Rough figures, taken from calculations and perturbed at random

At the approximate hybrid DFT (HSE06) level, an oxygen divacancy in baddeleyite (ZrO2) shows a binding energy of the complex for V_O′ + V_O′ → (V_O–V_O)′′ (energy released on pairing) of 0.46 eV.

According to approximate hybrid DFT (HSE06), substitutional B adjacent to substitutional In in diamond cubic Si (Fd-3m) has a binding energy of the complex for neutral pair from neutral constituents (energy released on pairing) of 0.54 eV.

According to approximate hybrid DFT (HSE06), Hf-site Y adjacent to Hf-site Zr in ferroelectric orthorhombic HfO2 has a binding energy of the complex for neutral pair from neutral constituents (energy released on pairing) of -0.65 eV.

At the approximate hybrid DFT (HSE06) level, Al-site Ga adjacent to Al-site Si in θ-Al2O3 shows a binding energy of the complex for neutral pair from neutral constituents (energy released on pairing) of 0.28 eV.

According to approximate hybrid DFT (HSE06), As on Te's site next to As on Te's site in zinc-blende CdTe (F-43m) (remark: the host may rearrange around As_Te(+1)) has a binding energy of the complex for As_Te^{•} + As_Te^{•} → (As_Te–As_Te)^{••} (energy released on pairing) of 0.59 eV.

According to approximate hybrid DFT (HSE06), Al-site Zn adjacent to an Al monovacancy in wurtzite AlN (P63mc) (remark: Zn_Al–v_Al(+1) can rearrange into a lower defect; Zn_Al–v_Al can rearrange into a lower defect; v_Al can rearrange into a lower defect) has a binding energy of the complex for Fermi level at the valence band maximum (energy released on pairing) of 0.06 eV.

According to approximate hybrid DFT (HSE06), Zr-site Al adjacent to Hf-site Y in ordered Hf0.5Zr0.5O2 (Pc) (modeled as an ordered alloy) (remark: the host may rearrange around Al_Zr–Y_Hf(+1); the host may rearrange around Al_Zr(+1)) has a binding energy of the complex for Al_Zr^{•} + Y_Hf^{×} → (Al_Zr–Y_Hf)^{•} (energy released on pairing) of 1.17 eV.